ML-r2SCAN with HSE06's shift predicts that Ge29Se17Te54 glass (remark: a learned potential made the glass; this method failed a lab check) has a predicted optical band gap Eg from the Tauc plot of 0.71 eV.
ML-r2SCAN with HSE06's shift predicts that Al0.79Si0.21OxNy glass (N/(N+O) = 0.47) (remark: a learned potential made the glass; this method failed a lab check) has a predicted optical band gap Eg from the Tauc plot of 4.62 eV.
ML-r2SCAN with HSE06's shift gives Sn0.65Te0.18Ge0.17O2 glass (remark: a learned potential made the glass; this method failed a lab check) a predicted optical band gap Eg from the Tauc plot of 2.76 eV.
ML-r2SCAN with HSE06's shift gives Ta2O5-GeO2 glass (48.1 mol% Ta2O5, balance GeO2) (remark: a learned potential made the glass; this method failed a lab check) a predicted optical band gap Eg from the Tauc plot of 4.91 eV.
ML-r2SCAN with HSE06's shift gives Se64Si36 glass (remark: a learned potential made the glass; this method failed a lab check) a predicted optical band gap Eg from the Tauc plot of 2.59 eV.
ML-r2SCAN with HSE06's shift gives Al0.9B0.1O1.5 glass (remark: a learned potential made the glass; this method failed a lab check) a predicted optical band gap Eg from the Tauc plot of 5.72 eV.
ML-r2SCAN with HSE06's shift gives Na2O-TiO2-GeO2 glass (35.1 mol% Na2O and 27 mol% GeO2, balance TiO2) (remark: a learned potential made the glass; this method failed a lab check) a predicted optical band gap Eg from the Tauc plot of 4.63 eV.
ML-r2SCAN with HSE06's shift predicts that amorphous Hf57B43 oxynitride with 50% N (remark: a learned potential made the glass; this method failed a lab check) has a predicted optical band gap Eg from the Tauc plot of 3.63 eV.
ML-r2SCAN with HSE06's shift gives Si0.81Mg0.19OxNy glass (N/(N+O) = 0.25) (remark: a learned potential made the glass; this method failed a lab check) a predicted optical band gap Eg from the Tauc plot of 5.62 eV.
ML-r2SCAN with HSE06's shift gives amorphous Ga50Ge11Te39 (remark: a learned potential made the glass; this method failed a lab check) a predicted optical band gap Eg from the Tauc plot of 0.83 eV.
ML-r2SCAN with HSE06's shift predicts that Nb17Se49Sn34 glass (remark: a learned potential made the glass; this method failed a lab check) has a predicted optical band gap Eg from the Tauc plot of 1.10 eV.
ML-r2SCAN with HSE06's shift gives WO3-MgO glass (44 mol% MgO, balance WO3) (remark: a learned potential made the glass; this method failed a lab check) a predicted optical band gap Eg from the Tauc plot of 4.41 eV.
ML-r2SCAN with HSE06's shift gives amorphous Sr72Y28 oxide (remark: a learned potential made the glass; this method failed a lab check) a predicted optical band gap Eg from the Tauc plot of 4.08 eV.
ML-r2SCAN with HSE06's shift gives Ge28Sb45Se27 glass (remark: a learned potential made the glass; this method failed a lab check) a predicted optical band gap Eg from the Tauc plot of 0.30 eV.
ML-r2SCAN with HSE06's shift predicts that Hf0.67Y0.33OxNy glass (N/(N+O) = 0.41) (remark: a learned potential made the glass; this method failed a lab check) has a predicted optical band gap Eg from the Tauc plot of 3.40 eV.
ML-r2SCAN with HSE06's shift predicts that SnO2-WO3-MgO glass (29 mol% WO3 and 25 mol% MgO, balance SnO2) (remark: a learned potential made the glass; this method failed a lab check) has a predicted optical band gap Eg from the Tauc plot of 3.86 eV.
ML-r2SCAN with HSE06's shift gives S22Sb4Te74 glass (remark: a learned potential made the glass; this method failed a lab check) a predicted optical band gap Eg from the Tauc plot of 0.54 eV.
ML-r2SCAN with HSE06's shift predicts that amorphous Co73Ti16Ta11 oxide (remark: a learned potential made the glass; this method failed a lab check) has a predicted optical band gap Eg from the Tauc plot of 3.91 eV.
ML-r2SCAN with HSE06's shift gives Si0.65Mg0.35OxNy glass (N/(N+O) = 0.18) (remark: a learned potential made the glass; this method failed a lab check) a predicted optical band gap Eg from the Tauc plot of 5.60 eV.
ML-r2SCAN with HSE06's shift gives amorphous Si70B17Li13 oxide (remark: a learned potential made the glass; this method failed a lab check) a predicted optical band gap Eg from the Tauc plot of 7.60 eV.
ML-r2SCAN with HSE06's shift predicts that amorphous Si84Mg12B4 oxide (remark: a learned potential made the glass; this method failed a lab check) has a predicted optical band gap Eg from the Tauc plot of 7.09 eV.
ML-r2SCAN with HSE06's shift predicts that Ag9Ge17S33Se41 glass (remark: a learned potential made the glass; this method failed a lab check) has a predicted optical band gap Eg from the Tauc plot of 1.47 eV.
ML-r2SCAN with HSE06's shift predicts that amorphous B64W26P10 oxide (remark: a learned potential made the glass; this method failed a lab check) has a predicted optical band gap Eg from the Tauc plot of 4.45 eV.
ML-r2SCAN with HSE06's shift gives Ge97In3 glass (remark: a learned potential made the glass; this method failed a lab check) a predicted optical band gap Eg from the Tauc plot of 0.45 eV.
ML-r2SCAN with HSE06's shift predicts that amorphous B50Si31Al19 oxide (remark: a learned potential made the glass; this method failed a lab check) has a predicted optical band gap Eg from the Tauc plot of 7.46 eV.
ML-r2SCAN with HSE06's shift gives amorphous Si64Al22Zr7H7 oxynitride with 41% N (remark: a learned potential made the glass; this method failed a lab check) a predicted optical band gap Eg from the Tauc plot of 4.11 eV.
ML-r2SCAN with HSE06's shift predicts that Sb26Se74 glass (remark: a learned potential made the glass; this method failed a lab check) has a predicted optical band gap Eg from the Tauc plot of 1.20 eV.
ML-r2SCAN with HSE06's shift predicts that Pb0.5Ge0.1As0.4 glass (remark: a learned potential made the glass; this method failed a lab check) has a predicted optical band gap Eg from the Tauc plot of 0.79 eV.
ML-r2SCAN with HSE06's shift gives Ge48S27Se25 glass (remark: a learned potential made the glass; this method failed a lab check) a predicted optical band gap Eg from the Tauc plot of 1.00 eV.
ML-r2SCAN with HSE06's shift predicts that As17Ge40Te43 glass (remark: a learned potential made the glass; this method failed a lab check) has a predicted optical band gap Eg from the Tauc plot of 0.44 eV.
ML-r2SCAN with HSE06's shift gives MgO-In2O3 glass (26.6 mol% In2O3, balance MgO) (remark: a learned potential made the glass; this method failed a lab check) a predicted optical band gap Eg from the Tauc plot of 2.77 eV.
ML-r2SCAN with HSE06's shift gives TeO2-WO3-ZnO glass (34 mol% WO3 and 16 mol% ZnO, balance TeO2) (remark: a learned potential made the glass; this method failed a lab check) a predicted optical band gap Eg from the Tauc plot of 3.77 eV.